Q: What does ML-HSE06 + SOC give for the InAs0.375P0.625–CdS0.25Se0.625Te0.125 heterointerface, coherently strained to (001)-oriented ZnTe (remark: this method failed a lab check)?
A: The conduction band offset (CdS0.25Se0.625Te0.125 relative to InAs0.375P0.625) is 0.05 eV.

Task: estimate the ML-r2SCAN+rVV10 result for amorphous Zr oxynitride with 51% N (remark: a learned potential made the glass).
Answer: mass density 5.59 g/cm³

Q: What does ML-r2SCAN meta-GGA give for amorphous SiO2/HfO2 with a mixed-oxide dipole layer (50% Al, 50% Ho) (remark: a learned potential made the glass; this method failed a lab check; the HfO2 is largely crystalline)?
A: The threshold voltage shift ΔV_th is -0.152 V.

Task: estimate the ML-HSE06 hybrid DFT result for Cu3MnS4 (space group P-43m).
Answer: estimated band-gap energy 0.00 eV

Task: estimate the ML-r2SCAN and r2SCAN+rVV10 result for Ba4P2Se (space group I-42d).
Answer: optical dielectric constant 7.30

Q: What does ML-r2SCAN+rVV10 with HSE06 band edges give for rhombohedral Ga2O3(01-12) grown on rhombohedral LaAlO3(0001), lattice match 2?
A: The valence band offset (Ga2O3 relative to LaAlO3) is 0.08 eV.

Q: What does ML-r2SCAN meta-GGA give for Ta2O5 (space group I4/m)?
A: The CBM effective mass is 1.04 m_e.

Q: What does ML-r2SCAN meta-GGA give for Sr6RuO8 (space group Fm-3m)?
A: The CBM effective mass is 4.7 m_e.

Q: What does ML-r2SCAN+rVV10 give for KLiPbO2 (space group C2/m)?
A: The CBM effective mass is 0.72 m_e.

Q: What does ML-r2SCAN+U give for the (120) face of BaSrFeF7 (space group P2/c) (from the bulk band edges)?
A: The ionization energy is 8.08 eV.

Q: What does ML-HSE06 hybrid DFT give for Ba5ZrTi3SnO15 (space group P-1)?
A: The optical dielectric constant is 4.68.

Q: What does ML-r2SCAN meta-GGA give for TiNi5Sn2 (space group I4/mmm)?
A: The shear modulus is 62 GPa.

Q: What does ML-r2SCAN with HSE06 band edges give for Y vacancy in SrCaYAgHg2O6 (space group P21/m) (remark: further charges may be stable)?
A: The (+/0) CTL above the VBM is 0.61 eV.

Task: estimate the ML-r2SCAN+rVV10 result for amorphous aluminum yttrium silicon oxynitride (Y/(Al+Y+Si) = 0.35, Si/(Al+Y+Si) = 0.05, N/(N+O) = 0.22) (remark: a learned potential made the glass).
Answer: modulus of elasticity 134 GPa

Q: What does ML-r2SCAN with HSE06 band edges give for P_Si in BaSi7N10 (space group Pc) (in the growth that favours it most) (remark: further charges may be stable)?
A: The defect formation energy at mid-gap is 0.54 eV.

Task: estimate the ML-r2SCAN meta-GGA result for the (312) surface of YPTeS3 (space group P-1).
Answer: ionization energy 6.02 eV